# Estimates from a network trained on simulations for real and hypothetical materials

- Ag3Co(CN)6 (P-31m): ML-r²SCAN hole mass 2.61 m_e
- gold magnesium indium selenide AuMg2InSe4 (P4/m): ML-r2SCAN+rVV10 hole mass 1.10 m_e
- CoFeTlScF9 (C2/m): ML-r2SCAN+U hole mass 30.1 m_e
- In6Te2Se4S3 (P1): ML-r2SCAN+rVV10 hole mass 1.31 m_e
- C20H16N2O8 (P-1): ML-r2SCAN+rVV10 hole mass 8.7 m_e
- lithium silver antimonide Li2AgSb (Cmcm): ML-r2SCAN+rVV10 hole mass 0.257 m_e
- Co3In3NbGdLa6O22 (P-1): ML-r²SCAN hole mass 3.4 m_e
- neodymium palladium antimonide NdPdSb (F-43m): ML-r²SCAN hole mass 0.259 m_e
- calcium zirconium oxide Ca2Zr7O16 (I4cm): ML-r²SCAN hole mass 3.2 m_e
- dysprosium zirconium platinum sulfide Dy6Zr3PtS16 (P4_2nm): ML-r²SCAN hole mass 2.10 m_e
- CdAg4Si2O7 (P-1): ML-r²SCAN hole mass 3.6 m_e
- Na2HPO3 (disodium phosphonate) (P2_1/c): ML-r²SCAN hole mass 12.2 m_e